Estimates, from a fitted model

Columns: ML-estimated band gap energy [electronvolts]; ML-estimated highest zone-center phonon frequency [cm^-1]; ML-estimated volume per atom V₀ [Å³]; ML-estimated thermal conductivity κ [W/(cm K)]
Sn0.02Ge0.98Te 0.64, 140, 27.4, 0.016
In₀.₂₁La₁.₇₉HgSe₄ (No. 82) 1.75, 224, 27.0, 0.0061
Tl₄Sn₀.₇Ge₀.₃Te₃ 0.34, 141, 31.6, 0.0041
Bi₂Te₂.₅₅S₀.₄₅ 0.25, 171, 32.6, 0.010
Sb₀.₈Bi₁.₂Te₃ 0.15, 149, 32.9, 0.012
Ge₃Bi₂.₈Lu₀.₂O₁₀.₅ 3.68, 893, 14.71, 0.016
Sn₃As₂S₈ 1.89, 387, 23.9, 0.013
KCr0.97Ni0.03O2 (Pbcm) 2.68, 599, 12.39, 0.041
Ca₀.₉₅Fe₀.₀₅O 4.54, 382, 13.86, 0.09
MgP 1.41, 407, 19.67, 0.036
Cs₅Cd₈As₇ 0.66, 179, 29.9, 0.013
Mg₂SiS₄ 4.27, 558, 19.82, 0.025
In₄.₅Ga₀.₅C₃N 1.07, 850, 16.11, 0.071
CsNbTe₂S₇ 1.76, 454, 27.2, 0.0079
HgH8Na2C4S2 3.50, 2903, 13.10, 0.012
CsCuPSe₃ 1.89, 464, 29.0, 0.0067